crystal & space group & method & remark & top zone-centre optical mode [cm⁻¹] \\
\hline
TiV₂O₅ & Fddd & ML-r²SCAN+U & without LO-TO splitting & 777 \\
K2Te2O7 & P-1 & ML-r2SCAN meta-GGA & without LO-TO splitting & 822 \\
KFePd3O8 & Cm & ML-r2SCAN meta-GGA & without LO-TO splitting & 636 \\
TiMnCa₄O₈ & Cmmm & ML-PBEsol+U & without LO-TO splitting & 801 \\
double perovskite TaGaCa₂O₆ & - & ML-r2SCAN meta-GGA & without LO-TO splitting & 821 \\
Ti₆K₂S₁₃ & C2/m & ML-r2SCAN meta-GGA & without LO-TO splitting & 415 \\
GaMgAg₂Se₄ & I4̄ & ML-r²SCAN+rVV10 & without LO-TO splitting & 280 \\
Zn₂MgSeO₆ & C2/c & ML-r2SCAN meta-GGA & without LO-TO splitting & 749 \\
NiTeO4 & P2/m & ML-PBEsol+U & without LO-TO splitting & 743 \\
Sn(NO₃)₂·2H₂O & P2₁/c & ML-r²SCAN+U+rVV10 & without LO-TO splitting & 3775 \\
YLi₃P₂ & P3̄m1 & ML-r²SCAN+rVV10 & without LO-TO splitting & 453 \\
AlTaW2O8 & P2/c & ML-r²SCAN+U & without LO-TO splitting & 846 \\
Mg₇Na₂ & R3m & ML-r2SCAN meta-GGA & without LO-TO splitting & 288 \\
YGaO₃ & Pnma & ML-r²SCAN+rVV10 & without LO-TO splitting & 677 \\
(NH4)2Ga2Bi2P4O16(OH)2 & P-1 & ML-r2SCAN meta-GGA & without LO-TO splitting & 3689 \\
AgAl3Sb2Te2 & P-4m2 & ML-HSEsol & without LO-TO splitting & 352 \\
La3MgScMoO9 & Pc & ML-r2SCAN meta-GGA & without LO-TO splitting & 702 \\
Cr₃Nb₃TiTaSi₃Sb & R3̄m & ML-r2SCAN meta-GGA & without LO-TO splitting & 387 \\
SnMo₂Se₄ & Pnma & ML-r²SCAN+rVV10 & without LO-TO splitting & 310 \\
AgAlTeS & Cc & ML-r²SCAN+rVV10 & without LO-TO splitting & 421 \\
MnH₆C₂P₂O₆ & P1̄ & ML-r²SCANh & without LO-TO splitting & 3235 \\
Li₂CrCO₇P & P2₁ & ML-r²SCAN+U & without LO-TO splitting & 1588 \\
ZnPdO3 & R-3 & ML-r²SCAN+U & without LO-TO splitting & 632 \\
AgZn₂BaF₈ & P1̄ & ML-r2SCAN meta-GGA & without LO-TO splitting & 489 \\
NiRaO₃ & P4mm & ML-r2SCAN meta-GGA & without LO-TO splitting & 557 \\
ScLaOSe₂ & Pbcm & ML-r2SCAN meta-GGA & without LO-TO splitting & 542 \\
Ga₃InZn₄Te₄P₄ & P4mm & ML-r²SCANh & without LO-TO splitting & 370 \\
Lu2Zn2SbPO2 & P4mm & ML-r2SCAN meta-GGA & without LO-TO splitting & 500 \\
BaSnV₂O₈ & P3̄ & ML-r2SCAN meta-GGA & without LO-TO splitting & 976 \\
YFeAl2 & F-43m & ML-r2SCAN meta-GGA & without LO-TO splitting & 316 \\
Cu₃Ni & C2/m & ML-r2SCAN meta-GGA & without LO-TO splitting & 275 \\
CuGaSiSn₄ & P1 & ML-r2SCAN meta-GGA & without LO-TO splitting & 317 \\